BaMgHgS3 in Pmn21 by ML-r2SCAN (remark: without LO-TO splitting) => highest optical phonon frequency at Γ 375 cm⁻¹